{"formula": "cubic Cu3NbS4 (110) with a tetragonal TiAl3 (001) overlayer", "xc": "ML-r2SCAN+rVV10 with HSE06 band edges", "remark": "this method failed a lab check", "n-type Schottky barrier [eV]": 0.88}
{"formula": "orthorhombic GdAlO3 (100) with a rhombohedral Ni3S2 (10-11) overlayer, fit 2", "xc": "ML-r2SCAN+rVV10 with HSE06 band edges", "remark": "this method failed a lab check; 4f levels left out", "n-type Schottky barrier [eV]": 3.25}
{"formula": "cubic C (100) with a hexagonal Hf (0001) overlayer, fit 3", "xc": "ML-r2SCAN+rVV10 with HSE06 band edges", "remark": "this method failed a lab check", "n-type Schottky barrier [eV]": 4.12}
{"formula": "I4/mcm W5Si3(100) on R3m BaTiO3(11-20), fit 2", "xc": "ML-r2SCAN+rVV10 with HSE06 band edges", "remark": "this method failed a lab check", "n-type Schottky barrier [eV]": 0.23}
{"formula": "cubic CuBr (110) with a hexagonal Cr2AlC (0001) overlayer", "xc": "ML-r2SCAN+rVV10 with HSE06 band edges", "remark": "this method failed a lab check", "n-type Schottky barrier [eV]": 0.82}
{"formula": "tetragonal Zr3GeO8 (101) with a cubic TaIr3 (111) overlayer", "xc": "ML-r2SCAN+rVV10 with HSE06 band edges", "remark": "this method failed a lab check", "n-type Schottky barrier [eV]": 2.00}
{"formula": "cubic InSb (110) with a D8m V5Si3 (110) overlayer", "xc": "ML-r2SCAN+rVV10 with HSE06 band edges", "remark": "this method failed a lab check", "n-type Schottky barrier [eV]": -0.23}
{"formula": "hexagonal CdS (10-10) with a rhombohedral Ni3Se2 (10-11) overlayer, fit 4", "xc": "ML-r2SCAN+rVV10 with HSE06 band edges", "remark": "this method failed a lab check", "n-type Schottky barrier [eV]": 0.54}
{"formula": "cubic antiperovskite Ca3PN (100) with a rhombohedral MoB2 (10-14) overlayer", "xc": "ML-r2SCAN+rVV10 with HSE06 band edges", "remark": "this method failed a lab check", "n-type Schottky barrier [eV]": 1.20}
{"formula": "cubic BaF2 (111) with a L21 Co2MnGe (111) overlayer", "xc": "ML-r2SCAN+rVV10 with HSE06 band edges", "remark": "this method failed a lab check", "n-type Schottky barrier [eV]": 2.25}
{"formula": "InSe (0001) [P-6m2] with a hexagonal MoP (10-10) overlayer", "xc": "ML-r2SCAN+rVV10 with HSE06 band edges", "remark": "this method failed a lab check", "n-type Schottky barrier [eV]": 0.54}
{"formula": "hexagonal MoTe2 (0001) with a body-centered cubic Li (110) overlayer", "xc": "ML-r2SCAN+rVV10 with HSE06 band edges", "remark": "this method failed a lab check", "n-type Schottky barrier [eV]": 0.30}
{"formula": "orthorhombic Ag2SeO4 (111) with a body-centered cubic K (110) overlayer", "xc": "ML-r2SCAN+rVV10 with HSE06 band edges", "remark": "this method failed a lab check", "n-type Schottky barrier [eV]": -0.07}
{"formula": "P63/mmc NbSe2(0001) on Fm-3m K2PtCl6(111)", "xc": "ML-r2SCAN+rVV10 with HSE06 band edges", "remark": "this method failed a lab check", "n-type Schottky barrier [eV]": 1.13}
{"formula": "trigonal HfS2 (0001) with a fcc Cu (100) overlayer", "xc": "ML-r2SCAN+rVV10 with HSE06 band edges", "remark": "this method failed a lab check", "n-type Schottky barrier [eV]": 0.23}
{"formula": "R-3m Bi3Se4(0001) on Im-3 IrP3(110)", "xc": "ML-r2SCAN+rVV10 with HSE06 band edges", "remark": "this method failed a lab check", "n-type Schottky barrier [eV]": 1.08}
{"formula": "rhombohedral NaInS2 (10-14) with a cubic TiN (100) overlayer", "xc": "ML-r2SCAN+rVV10 with HSE06 band edges", "remark": "this method failed a lab check", "n-type Schottky barrier [eV]": 0.09}
{"formula": "tetragonal GeO2 (100) with a monoclinic Cu6Sn5 (110) overlayer", "xc": "ML-r2SCAN+rVV10 with HSE06 band edges", "remark": "this method failed a lab check", "n-type Schottky barrier [eV]": -0.08}
{"formula": "cubic SrSe (100) with a tetragonal Pt2Si (101) overlayer", "xc": "ML-r2SCAN+rVV10 with HSE06 band edges", "remark": "this method failed a lab check", "n-type Schottky barrier [eV]": 1.32}
{"formula": "Im-3m Fe(100) on Pnma LaAsTe(001)", "xc": "ML-r2SCAN+rVV10 with HSE06 band edges", "remark": "this method failed a lab check", "n-type Schottky barrier [eV]": 0.03}
{"formula": "tetragonal Ba4As2O (101) with an orthorhombic Mo2C (101) overlayer", "xc": "ML-r2SCAN+rVV10 with HSE06 band edges", "remark": "this method failed a lab check", "n-type Schottky barrier [eV]": -0.05}
{"formula": "tetragonal SnO2 (101) with a cubic Laves phase YPt2 (110) overlayer", "xc": "ML-r2SCAN+rVV10 with HSE06 band edges", "remark": "this method failed a lab check", "n-type Schottky barrier [eV]": -0.21}
{"formula": "Pm-3m YbIn(110) on F-43m YPtSb(110)", "xc": "ML-r2SCAN+rVV10 with HSE06 band edges", "remark": "this method failed a lab check", "n-type Schottky barrier [eV]": 0.67}
{"formula": "tetragonal LaOF (001) with a tetragonal Hf2Si (101) overlayer", "xc": "ML-r2SCAN+rVV10 with HSE06 band edges", "remark": "this method failed a lab check", "n-type Schottky barrier [eV]": 2.41}
{"formula": "cubic ZnS (110) with an orthorhombic NiGe (101) overlayer", "xc": "ML-r2SCAN+rVV10 with HSE06 band edges", "remark": "this method failed a lab check", "n-type Schottky barrier [eV]": 1.54}
{"formula": "Pa-3 CuS2(100) on Fm-3m K2O(111)", "xc": "ML-r2SCAN+rVV10 with HSE06 band edges", "remark": "this method failed a lab check", "n-type Schottky barrier [eV]": 2.59}
{"formula": "I4/mmm Mn2Au(001) on Fm-3m Mg2Sn(110)", "xc": "ML-r2SCAN+rVV10 with HSE06 band edges", "remark": "this method failed a lab check", "n-type Schottky barrier [eV]": 0.08}
{"formula": "I4/mmm TiAl3(001) on P63mc CuI(10-10)", "xc": "ML-r2SCAN+rVV10 with HSE06 band edges", "remark": "this method failed a lab check", "n-type Schottky barrier [eV]": 1.60}
{"formula": "monoclinic YNbO4 (010) with a face-centered cubic Au (110) overlayer", "xc": "ML-r2SCAN+rVV10 with HSE06 band edges", "remark": "this method failed a lab check", "n-type Schottky barrier [eV]": 1.22}
{"formula": "B1 KF (100) with an α-Al (111) overlayer, fit 2", "xc": "ML-r2SCAN+rVV10 with HSE06 band edges", "remark": "this method failed a lab check", "n-type Schottky barrier [eV]": 2.24}
{"formula": "hexagonal BaAgSb (11-20) with a body-centered cubic Ra (110) overlayer", "xc": "ML-r2SCAN+rVV10 with HSE06 band edges", "remark": "this method failed a lab check", "n-type Schottky barrier [eV]": 0.22}
{"formula": "trigonal Ge2Sb2Te5 (0001) with a hexagonal NbN (10-10) overlayer, fit 2", "xc": "ML-r2SCAN+rVV10 with HSE06 band edges", "remark": "this method failed a lab check", "n-type Schottky barrier [eV]": 0.54}